According to ML-r2SCAN+U on a learned potential's paths, migration of the In vacancy in orthorhombic MnInPO4 [Pna21, no. 33] (ion charge: 2, path: the easiest) has a migration barrier of 0.85 eV.

At the ML-r2SCAN on a learned potential's paths level, migration of the Y vacancy in orthorhombic YLaO3 [Pnma, no. 62] (ion charge: 3, path: the easiest) shows a migration barrier of 3.01 eV.

At the ML-r2SCAN+rVV10 on a learned potential's paths level, migration of the Sc interstitial in cubic ordered ScSb0.25As0.75 [P-43m, no. 215] (path: the easiest) shows a migration barrier of 1.20 eV.

At the ML-r2SCAN on a learned potential's paths level, migration of the Te interstitial in cubic Te7Ag [Fm-3m, no. 225] (path: the easiest) shows a migration barrier of 0.19 eV.

According to ML-r2SCAN+rVV10 on a learned potential's paths, migration of the Se vacancy in orthorhombic MgSe [Pnma, no. 62] (ion charge: -2, path: the easiest) has a migration barrier of 1.01 eV.

At the ML-r2SCAN on a learned potential's paths level, migration of the Se vacancy in monoclinic Cu3Sc2(SeO3)6 [P21/c, no. 14] (ion charge: -1, path: the easiest) shows a migration barrier of 1.56 eV.

According to ML-HSE06 on a learned potential's paths, S migration by the vacancy mechanism in Ag4TeS4 [Iba2] (charge: -2, path: the easiest) has a migration barrier of 0.65 eV.

At the ML-HSE06 on a learned potential's paths level, migration of the Sc interstitial in tetragonal GaScAs2 [I-42d, no. 122] (ion charge: 3, path: the easiest) shows a migration barrier of 0.74 eV.